These calculated values have been blurred a little, so none is exact.

Next is the Hᵢ–V_Si center in 4H-carborundum (remark: v_Si–H_i can rearrange into a lower defect), where approximate HSE06 hybrid DFT puts the transition level above valence band (-1/-2) at 2.26 eV.
For La on Hf's site next to Y on Hf's site in HfSiO4 (I41/amd), the approximate PBE0 transition level above valence band (0/-1) is 0.7 eV.
For a system consisting of the Si_In–N_O center in bixbyite indium sesquioxide (#206) (remark: the host may rearrange around N_O–Si_In(+2)), the approximate PBE0 transition level above valence band (+3/+2) is 1.61 eV.
As for the Sr_Hf–C_O center in hafnium dioxide (#29), the transition level above valence band (+1/0) with approximate r2SCAN meta-GGA comes out at 2.6 eV.
Turning to the Mg_Zr–Ge_Zr center in baddeleyite (zirconium oxide) (remark: the host may rearrange around Ge_Zr–Mg_Zr(0)), the approximate PBE0 transition level above valence band (0/-2) amounts to about 1.93 eV.
Modelling the C_O–Al_Zr center in baddeleyite (zirconium oxide) with approximate PBE0, one finds that the transition level above valence band (+2/+1) is 3.97 eV.
The approximate PBE0 functional places the transition level above valence band (-1/-2) for the Ta_Hf–Sc_Hf center in m-hafnium dioxide at about 5.9 eV.
